The following values are all machine-learning estimates of the named functional's results, rather than calculations or measurements. Some random noise has been added.

The short answer is that the ML-HSE06 neutral-state binding energy for N substituting for O with a vacancy on the Zn sublattice as its nearest neighbour in crystalline InGaZnO4, with Ga and Zn ordered in rows is 0.0 eV.
The ML-HSE06 pair stabilization energy (energy saved by combining two neutral defects into a neutral complex) for a complex of the Sc interstitial and Sb substituting for Te at nearest-neighbour separation in zinc-blende ZnTe is 2.56 eV.
Using ML-HSE06, we find that the binding energy (energy released when two neutral defects form a neutral pair) for substitutional Br on the As site directly beside one Zn atom in place of a host Al atom in AlAs is 2.50 eV.
[ML-HSE06] The binding energy (drop in energy from two distant neutral defects to one neutral pair) for a defect pair in bixbyite In2O3 with the Sb-on-In substitution next to Li at a site normally held by In is 4.2 eV.
For the nearest-neighbour configuration of a single B interstitial and the Au_i defect in β-Ga2O3, ML-HSE06 gives the pair binding energy (neutral charge states, negative if unbound) as about 0.7 eV.
For WSe2 (P63/mmc) with the Zn-on-W substitution sitting right next to the Cu_i defect, we find the ML-HSE06 neutral complex binding energy to be about 1.56 eV.
The ML-HSE06 functional places the defect-pair binding energy (all species neutral, positive for attraction) for the nearest-neighbour pair of one S atom in place of a host O atom and a single C interstitial in rutile TiO2 at 0.86 eV.
The ML-HSE06 result for the association energy (energy released on pairing, with all species neutral) of C substituting for O directly beside N on the O sublattice in HfO2 (P21/c) is 1.9 eV.
Method: ML-HSE06; property: neutral binding energy (referenced to the two isolated neutral defects, positive if pairing is favoured); structure: one Sb atom in place of a host O atom immediately neighbouring an interstitial Hf atom in MgO; value: about 6.6 eV.
This section concerns the Sc interstitial and a vacancy on the O sublattice on neighbouring sites in wurtzite ZnO, whose neutral complex binding energy in ML-HSE06 is 1.15 eV.
With the ML-HSE06 functional, the defect-pair binding energy for N on the O sublattice next to the Ru-on-Al substitution in θ-Al2O3 (remark: all defects neutral) works out to 1.5 eV.
Within the ML-HSE06 approximation, the defect-pair binding energy (all species neutral, positive for attraction) for a single Ti adatom as a nearest neighbour of an extra C atom on the monolayer in monolayer MoS2 takes the value about 1.26 eV.
Within the ML-HSE06 approximation, the pair binding energy for the Ni interstitial adjacent to Mn occupying one W site in bulk 2H-WS2 (remark: all defects neutral) takes the value 0.9 eV.
Within the ML-HSE06 approximation, the pair binding energy for the 1NN complex of Sr on the W sublattice with interstitial Al in bulk 2H-WSe2 (remark: all defects neutral) takes the value 2.1 eV.
